Estimates from a network trained on simulations (not simulated directly)

[ML-r2SCAN meta-GGA] SrBaAuZn in Amm2: elastic constant (C66) = 12.7 GPa